Estimates, from a fitted model

Columns: ML-estimated atomic volume [Å³]; ML-estimated thermal conductivity [W/(cm K)]; ML-estimated melting point [K]
P2_1 F4HKOSe is 14.96 0.008 473
CsSrH3 is 22.9 0.023 979
Ag2NiRhF7 is 12.98 0.010 910
Rb2SbSO4F3 is 17.68 0.0072 686
NaNb2Sb2 is 23.0 0.046 1454
Pnma GeLuMn is 18.56 0.029 1753
CuSb0.13Bi0.87S2 is 21.6 0.0054 923
RbV3Cu2O10 is 13.74 0.020 1200
Li2BiPWO8 is 12.39 0.014 1151
R-3 MnCo0.1Ni0.9O3 is 9.51 0.061 1675
Al2GeCl6O is 26.4 0.009 462
Nb3S7F is 19.47 0.025 1348
Rb2Zr2Fe12O23F6 is 12.79 0.032 1506
Sc3Lu4B4C3 is 14.99 0.19 2066
Ti2VCu3BO11 is 11.07 0.022 1442
TaTlCl6 is 28.3 0.0064 603
Na2H6C4S2O7F6 is 12.10 0.011 357
Fe0.6Mg0.3762Sr0.0038Mn0.02CO3 is 9.77 0.046 1218
TlSr2YZn2O7 is 14.04 0.020 1725
H2Pb2Se2O11 is 12.88 0.022 749
CCuF4GaO is 13.68 0.013 639
CaCoPO4H is 11.35 0.025 1274
Nb0.7V1.3CoO6 is 11.83 0.020 1394
BiCdIS2 is 26.6 0.0058 1004